Estimates, from a fitted model

Yes — the room-temperature ML-estimated highest Raman-active frequency of Ag2PdC2 is 1263 cm-1.